Calculated results with some random noise added

compound	case	method	result
monoclinic HfO2	Li at an interstitial site directly beside the La_Hf substitutional defect	approximate HSE06	CBM-referenced depth of ε(+1/0) 4.78 eV
2H-AlN	O_N-Y_Al pair	approximate HSE06	binding energy associated with O_N(+1) + Y_Al(0) → O_N–Y_Al(+1) 0.68 eV